Neural-network predictions for possibly hypothetical materials (not simulated directly)

Ca4PdRh3Ti6 in Pm, monoclinic by ML-r²SCAN -> energy of formation -0.39 eV per atom
Bi2CaO4 in Fd-3m, cubic by ML-r2SCAN, quasi-harmonic to first order -> mean linear thermal expansion at 300 K by r2SCAN 7.1 10⁻⁶/K
benitoite-type BaO9Si3Sn, Sn-on-Si antisite defect by ML-r2SCAN with HSE06 band edges (remark: further charges may be stable) -> transition level above valence band (+1/0) 0.90 eV
Lu4TiVI4 in P-421m by ML-r2SCAN+rVV10 -> estimated band gap 0.00 eV